formula & method & remark & static k value \\
\hline
a-In$_{0.51}$Ga$_{0.27}$Sn$_{0.22}$O$_{1.61}$ & ML-r²SCAN & a learned potential made the glass & 14.8 \\
a-Nb$_{0.37}$La$_{0.32}$Hf$_{0.31}$O$_{2.025}$ & ML-r²SCAN & a learned potential made the glass & 21.9 \\